To the reader: each result here is what a machine-learned model estimates the named functional would give, not a calculation or measurement. Some random noise has been added.

Checked the ML-predicted HSE06 neutral-state binding energy for a pair of adjacent defects in α-Al2O3 comprising a single Au atom replacing Al and C on the O sublattice and got 2.2 eV.
For Au at an interstitial site and a single Y atom replacing Si in adjacent positions in the Si (Fd-3m) lattice, the pair dissociation energy (energy needed to split the neutral pair into isolated neutral defects) at the ML-predicted HSE06 level of theory is 2.3 eV.
If you need the segregation energy for the Be-on-Si substitution at the junction of K and Si(111) (remark: an idealized interface), ML-predicted r2SCAN gives about -0.9 eV.
We report the ML-predicted HSE06 binding energy (cost of moving the two defects far apart, all species neutral) for one Au atom in an interstitial position and S at an interstitial site on neighbouring sites in Si as 1.0 eV.
